Crystal	Theory	Remark	Work of separation [J m-2]
Fm-3m HfN(100) on Fd-3m ScNi2(111)	ML-r2SCAN+rVV10	this method failed a lab check	3.09
La2Zr2O7(110) [Fd-3m] covered by CaH2(011) [Pnma]	ML-r2SCAN+rVV10	this method failed a lab check	0.94
Al2O3(0001) [R-3c] covered by HfGeO4(001) [I4_1/a]	ML-r2SCAN+rVV10	this method failed a lab check	1.33
TeO3(12-32) [R-3c] covered by In(110) [I4/mmm]	ML-r2SCAN+rVV10	this method failed a lab check	3.38
Ba3P2O8(0001) [R-3m] covered by TaS3(10-1) [P2_1/m]	ML-r2SCAN+rVV10	this method failed a lab check	0.29
SnO2(110) [P4_2/mnm] covered by HfGeO4(001) [I4_1/a], fit 2	ML-r2SCAN+rVV10	this method failed a lab check	1.15
P42/mnm MnO2(101) on C2/c BiVO4(11-1)	ML-r2SCAN+rVV10	this method failed a lab check	0.84
TiAlN2(001) [P4/mmm] [rock salt (100)] covered by MoP(0001) [P-6m2]	ML-r2SCAN+rVV10	this method failed a lab check	3.77
V(110) [Im-3m] covered by Lu2O3(100) [Ia-3]	ML-r2SCAN+rVV10	this method failed a lab check	2.30
Ti3AlN(100) [Pm-3m] covered by LaCuOS(102) [P4/nmm]	ML-r2SCAN+rVV10	this method failed a lab check	2.15
HfGeO4(112) [I4_1/a] covered by NbIr3(110) [Pm-3m]	ML-r2SCAN+rVV10	this method failed a lab check	2.92
PrScO3(101) [Pnma] covered by HoRh(111) [Pm-3m]	ML-r2SCAN+rVV10	this method failed a lab check	2.26
Cmcm Pd3Te2(110) on Fm-3m PbSe(100)	ML-r2SCAN+rVV10	this method failed a lab check	0.84
HfZrO4(001) [P-1] [baddeleyite (001)] covered by CaSb2O6(10-11) [P-31m]	ML-r2SCAN+rVV10	this method failed a lab check	1.69
F-43m AlAs(110) on P63/mmc PdTe(10-10)	ML-r2SCAN+rVV10	this method failed a lab check	0.83
CuInSe2(110) [I-42d] covered by TaC(100) [Fm-3m]	ML-r2SCAN+rVV10	this method failed a lab check	0.89
Sr3P2O8(01-12) [R-3m] covered by Xe(100) [Fm-3m]	ML-r2SCAN+rVV10	this method failed a lab check	0.20
Cu3Al(001) [Pmmn] covered by In(001) [I4/mmm]	ML-r2SCAN+rVV10	this method failed a lab check	1.78
CaMg2N2(0001) [P-3m1] covered by PrOBr(001) [P4/nmm]	ML-r2SCAN+rVV10	this method failed a lab check	0.30
Y2C3(100) [I-43d] covered by Zr2Si(101) [I4/mcm]	ML-r2SCAN+rVV10	this method failed a lab check	2.45
AlGaN2(010) [Pmc2_1] [wurtzite (10-10)] covered by Hf2S(10-10) [P6_3/mmc], fit 3	ML-r2SCAN+rVV10	this method failed a lab check	2.28
P63/mmc Ti2AlN(0001) on P-3m1 HfTe2(0001)	ML-r2SCAN+rVV10	this method failed a lab check	1.77
SrO2(001) [I4/mmm] covered by TiSi(210) [Pnma]	ML-r2SCAN+rVV10	this method failed a lab check	4.43
Fm-3m ThP(100) on Fm-3m Ag(111), fit 3	ML-r2SCAN+rVV10	this method failed a lab check	1.57
FeP2(010) [Pnnm] covered by Sb2Te3(0001) [R-3m]	ML-r2SCAN+rVV10	this method failed a lab check	0.49
CsHgF3(100) [Pm-3m] covered by RbH(110) [Fm-3m]	ML-r2SCAN+rVV10	this method failed a lab check	1.73
InPO4(011) [Cmcm] covered by CuAlO2(10-10) [P6_3/mmc]	ML-r2SCAN+rVV10	this method failed a lab check	0.95
ScPdSb(100) [F-43m] covered by Bi2OS2(001) [P4/nmm]	ML-r2SCAN+rVV10	this method failed a lab check	0.94
Pmmn RuB2(110) on Pnma Ni2Ge(100), fit 3	ML-r2SCAN+rVV10	this method failed a lab check	3.35
SiS2(010) [Ibam] covered by Ti3SiC2(0001) [P6_3/mmc]	ML-r2SCAN+rVV10	this method failed a lab check	2.91
Ca4As2O(001) [I4/mmm] covered by BaTiO3(100) [P4mm]	ML-r2SCAN+rVV10	this method failed a lab check	1.47
Al4C3(0001) [R-3m] covered by Cu2CdGeSe4(001) [I-42m]	ML-r2SCAN+rVV10	this method failed a lab check	0.66